Surrogate-model predictions

At the surrogate HSE06 level, the (H(i) + O(Hf)) complex in o-hafnium dioxide (Pca21, orthorhombic) shows a binding energy E_b for neutral defects (positive if bound) of 3.52 eV. At the ML-estimated HSE06 level, the (Vac(As) + Sn(Ga)) complex in CuAu-I ordered In0.5Ga0.5As (P-4m2, tetragonal) (an ordered alloy) shows a binding energy E_b for Sn(Ga)[+] + Vac(As)[+] -> (Sn(Ga)-Vac(As))[2+] (positive if bound) of 0.27 eV. At the ML-predicted HSE06 level, Fe on Al's site next to N on Al's site in wurtzite AlN (P63mc) shows a binding energy E_b for neutral defects (positive if bound) of 0.56 eV. At the surrogate HSE06 level, the (C(O) + Br(O)) complex in α-quartz silicon dioxide shows a binding energy E_b for Fermi energy at the valence band edge (positive if bound) of -0.6 eV. According to ML-estimated HSE06, the (Cr(i) + Y(Ga)) complex in monoclinic gallia has a binding energy E_b for Fermi energy at the conduction band edge (positive if bound) of 0.19 eV. At the ML-estimated HSE06 level, the (Li(i) + Sb(Si)) complex in diamond cubic silicon shows a binding energy E_b for Fermi energy at the conduction band edge (positive if bound) of -0.1 eV. According to ML-HSE06, Sn on La's site next to interstitial Fe in rhombohedral LaAlO3 (R-3c) has a binding energy E_b for Fermi energy at the valence band edge (positive if bound) of 0.16 eV. According to surrogate HSE06, the (K(i) + F(i)) complex in hexagonal lanthanum(III) oxide (P-3m1, trigonal) has a binding energy E_b for F(i)[-] + K(i)[+] -> (F(i)-K(i))[0] (positive if bound) of 0.46 eV.